crystal & space group & case & method & remark & (+/0) defect level above the top of the valence band [eV] \\
\hline
Sr2Cr2O5 & C2/m & F on O's site & ML-r²SCAN with HSE06 band edges & further charges may be stable & 2.06 \\